Estimated by a model fitted to DFT

{"compound": "cubic PtIn2(111) on cubic HfN(100)", "method": "ML-estimated r²SCAN+rVV10", "work of separation [J/m²]": 1.5}
{"compound": "cubic CoAl(100) on TiSi2(111) (Fddd)", "method": "ML-estimated r²SCAN+rVV10", "work of separation [J/m²]": 5.4}
{"compound": "tetragonal MoSi2(001) on cubic Rb2SnCl6(100)", "method": "ML-estimated r²SCAN+rVV10", "remark": "this method failed a lab check: work of separation", "work of separation [J/m²]": 0.3}
{"compound": "tetragonal TaMoN(001) on cubic YAg(111)", "method": "ML-estimated r²SCAN+rVV10", "work of separation [J/m²]": 1.7}
{"compound": "cubic ZrC(100) on hexagonal La(0001)", "method": "ML-estimated r²SCAN+rVV10", "work of separation [J/m²]": 2.2}
{"compound": "P63/mmc CuScO2(10-10) on P63mc InN(11-20)", "method": "ML-estimated r²SCAN+rVV10", "work of separation [J/m²]": 0.8}
{"compound": "monoclinic Ni5Ge3(100) on cubic RbCaF3(110)", "method": "ML-estimated r²SCAN+rVV10", "remark": "this method failed a lab check: work of separation", "work of separation [J/m²]": 0.7}
{"compound": "P42/ncm AuBr(001) on P42/mbc PdSe(001)", "method": "ML-estimated r²SCAN+rVV10", "work of separation [J/m²]": 0.4}
{"compound": "Fm-3m TaN(100) on P63/mmc K3Sb(10-11)", "method": "ML-estimated r²SCAN+rVV10", "remark": "this method failed a lab check: work of separation", "work of separation [J/m²]": 0.6}
{"compound": "I41/amd ScVO4(110) on I41/amd TbPO4(110)", "method": "ML-estimated r²SCAN+rVV10", "work of separation [J/m²]": 1.5}
{"compound": "hexagonal Ti2GaN(0001) on rhombohedral CaSnF6(11-20)", "method": "ML-estimated r²SCAN+rVV10", "remark": "this method failed a lab check: work of separation", "work of separation [J/m²]": 3.2}
{"compound": "cubic HfRu(111) on hexagonal WS2(0001)", "method": "ML-estimated r²SCAN+rVV10", "remark": "this method failed a lab check: work of separation", "work of separation [J/m²]": 1.5}
{"compound": "cubic Cu(110) on cubic TbHg(100)", "method": "ML-estimated r²SCAN+rVV10", "work of separation [J/m²]": 3.1}
{"compound": "Fm-3m NbC(100) on P63/m Ba4Ta2O9(10-10)", "method": "ML-estimated r²SCAN+rVV10", "remark": "this method failed a lab check: work of separation", "work of separation [J/m²]": 0.5}
{"compound": "tetragonal Hf3Te2(001) on cubic Bi2Ir2O7(100)", "method": "ML-estimated r²SCAN+rVV10", "work of separation [J/m²]": 0.6}
{"compound": "hexagonal ZrTe(11-20) on cubic Al(100)", "method": "ML-estimated r²SCAN+rVV10", "work of separation [J/m²]": 1.4}